Machine-learning estimates, not calculations

crystal & functional & remark & work of separation [J/m²] \\
\hline
antifluorite Rh$_{2}$P(100)/orthorhombic BaZnF$_{4}$(110) & ML-estimated r²SCAN+rVV10 & this method failed a lab check: work of separation & 0.9 \\
Pm-3m CuAu3(100) on Fm-3m Pt(111) & ML-estimated r²SCAN+rVV10 & - & 3.6 \\
orthorhombic Cu$_{3}$Sn(001)/cubic HgF$_{2}$(111) & ML-estimated r²SCAN+rVV10 & this method failed a lab check: work of separation & 1.3 \\
Cmcm CrB(021) on R-3c InF3(01-12) & ML-estimated r²SCAN+rVV10 & this method failed a lab check: work of separation & 2.1 \\
Fm-3m LiI(100) on F-43m BN(110) & ML-estimated r²SCAN+rVV10 & - & 0.3 \\
rhombohedral GeTe(11$\bar{2}$0)/M-LiTa$_{3}$O$_{8}$(110) & ML-estimated r²SCAN+rVV10 & - & 0.4 \\
hexagonal MoTe$_{2}$(0001)/tetragonal PtS(100) & ML-estimated r²SCAN+rVV10 & - & 0.9 \\
tetragonal GeO$_{2}$(100)/β-TeO$_{3}$(11$\bar{2}$0) & ML-estimated r²SCAN+rVV10 & - & 2.3 \\
tetragonal Sn(100)/NaCl-type TbAs(100) & ML-estimated r²SCAN+rVV10 & - & 0.9 \\
hexagonal TaSi$_{2}$(10$\bar{1}$0)/SiO$_{2}$(001) [I$\bar{4}$2d] & ML-estimated r²SCAN+rVV10 & this method failed a lab check: work of separation & 2.2 \\
orthorhombic YCrO$_{3}$(001)/cubic Si(110) & ML-estimated r²SCAN+rVV10 & - & 2.2 \\
cubic Fe$_{4}$N(100)/tetragonal MgAs$_{4}$(100) & ML-estimated r²SCAN+rVV10 & this method failed a lab check: work of separation & 2.6 \\
Pm-3m PdCu3(100) on Cmcm ScSi(001) & ML-estimated r²SCAN+rVV10 & - & 3.1 \\
face-centered cubic Pd(100)/trigonal Pr$_{2}$O$_{3}$(0001) & ML-estimated r²SCAN+rVV10 & this method failed a lab check: work of separation & 1.7 \\
body-centered cubic W(110)/cubic YIr$_{2}$(111) & ML-estimated r²SCAN+rVV10 & - & 4.4 \\
P63/mmc Ti3AlC2(0001) on P6/mmm SrPd5(0001) & ML-estimated r²SCAN+rVV10 & - & 5.3 \\
trigonal AlPO$_{4}$(0001)/orthorhombic Ca$_{3}$VN$_{3}$(010) & ML-estimated r²SCAN+rVV10 & - & 2.5 \\
P63/mmc La(0001) on F-43m GaP(111)A & ML-estimated r²SCAN+rVV10 & this method failed a lab check: work of separation & 2.5 \\
I4/mcm Pt3Ge(101) on Pm-3m CoAl(110) & ML-estimated r²SCAN+rVV10 & - & 3.6 \\
hexagonal ScTe(10$\bar{1}$0)/4H-CdBr$_{2}$(0001) [4H polytype] & ML-estimated r²SCAN+rVV10 & this method failed a lab check: work of separation & 0.1 \\
hexagonal K$_{3}$Bi(0001)/cubic PbF$_{2}$(111) & ML-estimated r²SCAN+rVV10 & - & 0.4 \\
tetragonal Nb$_{4}$N$_{5}$(001)/rhombohedral HgIn(01$\bar{1}$2) & ML-estimated r²SCAN+rVV10 & - & 1.2 \\
Pm-3m K3AuO(110) on Fd-3m Gd2Ti2O7(110) & ML-estimated r²SCAN+rVV10 & - & 1.2 \\
N-ended Ta$_{2}$N(11$\bar{2}$1) (ε-Fe2N type)/TiN(001) interface & ML-estimated r²SCAN+rVV10 & this method has passed no lab check, and failed one on pairs that react & 1.7 \\